{"formula": "Ti₃Ga on an InAlP₂ (110) substrate", "xc": "ML-DFT-r2SCAN", "interfacial energy [J m⁻²]": -0.18}
{"formula": "YIr2 on 3C-SiC(001)", "xc": "ML-DFT-r2SCAN", "interfacial energy [J m⁻²]": 1.48}
{"formula": "IrSn₂ on a Ge (111) substrate", "xc": "ML-DFT-r2SCAN", "interfacial energy [J m⁻²]": 0.69}
{"formula": "NbPtSi on an AlP (110) substrate", "xc": "ML-DFT-r2SCAN", "interfacial energy [J m⁻²]": 1.28}